Values estimated by a neural network for real and hypothetical materials.

YInO3/AgTaO3 heterojunction, (001) orientation, at the in-plane lattice constant of KTa0.5Sb0.5O3 / an ML model of a dielectric-dependent hybrid with spin–orbit coupling (remark: this method failed a lab check) / conduction band offset Ec(second layer) − Ec(first layer): -1.13 eV
GaN covered by Ca0.7Ga0.3O1.15 / ML-r2SCAN with hybrid band edges (remark: a learned potential made the glass; this method failed a lab check) / conduction band offset Ec(insulator) − Ec(semiconductor): 1.01 eV
amorphous Sc8Sb7Te85 / ML-r2SCAN+rVV10 (remark: a learned potential made the glass) / formation energy: -0.04 eV per atom
amorphous 46ZrO2–40HfO2–14GeO2 (mol%) / ML-r2SCAN+rVV10 (remark: a learned potential made the glass) / formation energy: -3.42 eV per atom